Properties predicted by machine learning for materials that may not exist (not simulated directly):

Calculations on Ca$_3$AgCo$_6$Ge$_4$ (space group #44) with ML-DFT (r2SCAN) yield a sunlight absorbed by an opaque piece of 44 %.
With ML-DFT (r2SCAN), we obtain for TiZn$_2$V (space group #123) a sunlight absorbed by an opaque piece of 44 %.
With ML-DFT (r2SCAN), we obtain for Hf$_3$Cu$_4$ (space group #166) a sunlight absorbed by an opaque piece of 42 %.
With ML-DFT (r2SCAN), we obtain for Sc$_4$CoY$_2$In (space group #194) a sunlight absorbed by an opaque piece of 46 %.
Calculations on Co$_8$MnS$_8$ (space group #225) with ML-DFT (r2SCAN) yield a sunlight absorbed by an opaque piece of 44 %.
With ML-DFT (r2SCAN), we obtain for V$_2$Co$_6$Cr (space group #164) a sunlight absorbed by an opaque piece of 35 %.
Calculations on LaCu$_3$Mg$_2$ (space group #191) with ML-DFT (r2SCAN) yield a sunlight absorbed by an opaque piece of 31 %.
Calculations on Mn2NiSn6 (space group P4/mmm) with ML-DFT (r2SCAN) yield a sunlight absorbed by an opaque piece of 30 %.
With ML-DFT (r2SCAN), we obtain for Ti$_4$NbGe$_3$ (space group #162) a sunlight absorbed by an opaque piece of 46 %.
Calculations on HfIrCuZn (space group Fm-3m) with ML-DFT (r2SCAN) yield a sunlight absorbed by an opaque piece of 44 %.
Calculations on La$_7$Ru$_2$Ga$_2$ (space group #44) with ML-DFT (r2SCAN) yield a sunlight absorbed by an opaque piece of 39 %.
Calculations on Ca4SiPTe2 (space group P2/m, monoclinic) with ML-r²SCAN+rVV10 yield a sunlight absorbed by an opaque piece of 69 %.